Learned estimates of DFT results for possibly hypothetical materials:

ML-DFT (r2SCAN) run on CGa₇N₈ (Cm, #8) finished: maximum polar-mode LO frequency ω_LO = 1304 1/cm